Output of a DFT surrogate for possibly hypothetical materials (not first-principles results):

With ML-r2SCAN, we obtain for a monoclinic SnBeAsP(20-1) slab (#9) an ionisation energy of 5.23 eV.
Calculations on a monoclinic Ti3ZnO7(001) slab (#11) with ML-r2SCAN yield an ionisation energy of 7.04 eV.
Calculations on an orthorhombic Ba3SiS5(011) slab (#46) with ML-r2SCAN yield an ionisation energy of 4.54 eV.
Calculations on the (130) surface of Pb7Ti3O20 (Cmmm) with ML-r2SCAN yield an ionisation energy of 7.00 eV.
With ML-r²SCAN+rVV10, we obtain for a trigonal Y4La2Se6S3(21-30) slab (#147) an ionisation energy of 5.70 eV.
Calculations on a monoclinic Ge2As2S7(010) slab (#7) with ML-r2SCAN yield an ionisation energy of 6.27 eV.
With ML-r2SCAN, we obtain for a monoclinic C2H4K2N2O5(001) slab (#14) an ionisation energy of 5.05 eV.
With ML-r2SCAN, we obtain for an orthorhombic Sn2O2CN2(113) slab (#69) an ionisation energy of 5.01 eV.
With ML-r²SCAN+rVV10, we obtain for an orthorhombic GaCu5O3S(010) slab (#29) an ionisation energy of 5.15 eV.
With ML-r2SCAN, we obtain for a monoclinic TlKO(100) slab (#12) an ionisation energy of 3.90 eV.
Calculations on the (010) surface of Ac2S3 (Fddd) with ML-r2SCAN yield an ionisation energy of 5.07 eV.
With ML-r2SCAN, we obtain for a tetragonal Si10Ge5N14O8(211) slab (#91) an ionisation energy of 5.75 eV.
Calculations on the (11-1) surface of TlTaTeO6 (P312) with ML-r2SCAN yield an ionisation energy of 6.75 eV.
With ML-r2SCAN, we obtain for a (010)-oriented surface of orthorhombic MgTa2O6 (magnesium tantalate) (#60) an ionisation energy of 7.76 eV.
Calculations on the (010) surface of Cu(NO3)2 (Pmc21) with ML-r²SCAN+U+rVV10 yield an ionisation energy of 7.95 eV.
With ML-r2SCAN, we obtain for the (0001) surface of LaAgMo2O8 (P-3m1) an ionisation energy of 6.98 eV.
Calculations on a monoclinic Ga3KBr2F8(010) slab (#12) with ML-r2SCAN yield an ionisation energy of 7.31 eV.
Calculations on the (100) surface of (HI)(I2) (P21/c) with ML-r²SCAN+rVV10 yield an ionisation energy of 6.28 eV.
Calculations on the (10-14) surface of NaCa4B3N6 (R-3m) with ML-PBEsol yield an ionisation energy of 3.06 eV.
With ML-r2SCAN, we obtain for the (10-10) surface of AgAlS2 (P63mc) an ionisation energy of 6.06 eV.
With ML-r²SCAN+rVV10, we obtain for an orthorhombic LiB6N(115) slab (#38) an ionisation energy of 4.51 eV.
With ML-r2SCAN, we obtain for a tetragonal Cd2TlCs2F7(103) slab (#139) an ionisation energy of 6.16 eV.
With ML-r²SCAN+D4, we obtain for a trigonal Ni2As2Se5(0001) slab (#164) an ionisation energy of 5.16 eV.
With ML-r2SCAN, we obtain for the (110) surface of BaSe2O6 (Cmcm) an ionisation energy of 6.72 eV.